Estimated by a model fitted to DFT

When TmTl(110) deposited on Fe4N(111) is calculated with surrogate r2SCAN+rVV10, the work of separation is 3.02 J/m^2.

We ran surrogate r2SCAN+rVV10 on NbO(100) deposited on Ag2O(100) (remark: this method failed a lab check: work of separation) and found that its work of separation is 4.37 J/m^2.

We ran surrogate r2SCAN+rVV10 on PtSe2(0001) deposited on LiTl(111) and found that its work of separation is 0.98 J/m^2.

When cubic TaN(100) deposited on BaSiF6(10-10) is calculated with surrogate r2SCAN+rVV10 (remark: this method failed a lab check: work of separation), the work of separation is 0.67 J/m^2.

When Pm-3n V3Sb(111) on P4/nmm InBi(001) is calculated with surrogate r2SCAN+rVV10, the work of separation is 2.34 J/m^2.

We ran surrogate r2SCAN+rVV10 on WN(0001) deposited on Ta3Al2C(100) and found that its work of separation is 5.96 J/m^2.

When MgPd(110) deposited on Mo2GaC(0001) is calculated with surrogate r2SCAN+rVV10, the work of separation is 3.55 J/m^2.

We ran surrogate r2SCAN+rVV10 on Ir(111) bonded to MgF2(101) (rutile structure) (remark: this method failed a lab check: a work of adhesion's change between two substrates) and found that its work of separation is 0.6 J/m^2.

We ran surrogate r2SCAN+rVV10 on Ba3SiO5(112) deposited on K2Se3(100) and found that its work of separation is 0.37 J/m^2.

When V(110) bonded to WO3(010) (monoclinic tungsten trioxide structure) is calculated with surrogate r2SCAN+rVV10 (remark: this method failed a lab check: a work of adhesion's change between two substrates), the work of separation is 2.99 J/m^2.

We ran surrogate r2SCAN+rVV10 on Cu(111) on PbF2(111) (fluorite structure) (remark: this method failed a lab check: a work of adhesion's change between two substrates) and found that its work of separation is 0.69 J/m^2.

We ran surrogate r2SCAN+rVV10 on WC(10-10) deposited on Ni3Sn4(001) and found that its work of separation is 2.99 J/m^2.